Note: every value here is a machine-learned estimate of the named method's result; none was calculated or measured. Some random noise has been added.

The pair binding strength (energy by which the neutral pair lies below its separate neutral constituents) that ML-predicted HSE06 assigns to Na occupying one Ge site in the first coordination shell of substitutional Ta on the Ge site in SiGe (F-43m) is about 1.25 eV.
ML-predicted HSE06 predicts the association energy (energy released on pairing, with all species neutral) for Sn at a site normally held by Ge paired with an interstitial Au atom at nearest-neighbour distance in SiGe (F-43m) to be 0.2 eV.
The interstitial binding energy (relative to the existing neutral cluster and a distant neutral interstitial, positive if bound) for Ru at an interstitial site attached to a vacancy with three Se on neighbouring lattice sites in Ge (Fd-3m), according to ML-predicted HSE06, is 1.63 eV.
For a system consisting of La on the Si sublattice and P substituting for Ge in adjacent positions in the SiGe, ordered as zinc blende (the real alloy is random) lattice, the ML-predicted HSE06 pair binding energy (neutral charge states, negative if unbound) is 2.3 eV.
At the ML-predicted HSE06 level, the neutral-state binding energy for a pair of adjacent defects in Ge comprising the Au_Ge substitutional defect and Ti occupying one Ge site is 0.73 eV.
Note that the ML-predicted HSE06 binding energy (neutral pair relative to its separate neutral parts, positive if bound) for one Ba atom in place of a host Si atom and the Pt_i defect side by side in Si (Fd-3m) is 2.58 eV.
If you need the interstitial trapping energy for an interstitial Pd atom bound to a vacancy with four N on neighbouring lattice sites in Si (remark: all defects neutral), ML-predicted HSE06 gives 0.20 eV.
When Br on the Si sublattice paired with the Cr_i defect at nearest-neighbour distance in SiGe, ordered as zinc blende (the real alloy is random) is treated with ML-predicted HSE06, the association energy (energy released on pairing, with all species neutral) is 1.2 eV.
Property: binding energy (separated minus paired, all defects neutral); system: Ge (Fd-3m) containing Te substituting for Ge and substitutional Co on the Ge site as nearest neighbours; ML-predicted HSE06 value: 1.83 eV.
If you need the defect-defect binding energy for the Fe-on-Ge substitution next to N substituting for Ge in germanium (remark: all defects neutral), ML-predicted HSE06 gives about 1.88 eV.
Question: For a vacant site bordered by two P and one N in substitutional positions in germanium (remark: all defects neutral), what is the overall binding energy in ML-predicted HSE06? Answer: 4.7 eV.
For the binding energy (neutral pair relative to its separate neutral parts, positive if bound) for a pair of adjacent defects in SiGe, ordered as zinc blende (the real alloy is random) comprising one C atom in an interstitial position and a single Sr atom replacing Si, the ML-predicted HSE06 value is 1.4 eV.
Using ML-predicted HSE06, we find that the pair stabilization energy (energy saved by combining two neutral defects into a neutral complex) for an interstitial N atom immediately neighbouring the Ta interstitial in Ge (Fd-3m) is 2.8 eV.
When the complex formed when a single Ru interstitial joins a complex of one vacancy and one Bi on adjoining lattice sites in Si (Fd-3m) (remark: all defects neutral) is treated with ML-predicted HSE06, the incremental interstitial binding energy is 3.2 eV.
Note that the ML-predicted HSE06 binding energy (separated minus paired, all defects neutral) for the 1NN complex of Ag substituting for Si with Cd substituting for Si in Si (Fd-3m) is 1.1 eV.
Next is one Au atom in place of a host Si atom paired with the Be-on-Si substitution at nearest-neighbour distance in SiGe (F-43m), where ML-predicted HSE06 puts the pair dissociation energy (energy needed to split the neutral pair into isolated neutral defects) at 0.7 eV.
If ML-predicted HSE06 is used for Ag substituting for Si and a vacancy left by a missing Ge atom side by side in SiGe, ordered as zinc blende (the real alloy is random), the resulting binding energy (drop in energy from two distant neutral defects to one neutral pair) is 1.55 eV.
Our ML-predicted HSE06 estimate of the neutral-state binding energy for vanadium on a host lattice site adjacent to Cd substituting for Si in Si is 1.04 eV.
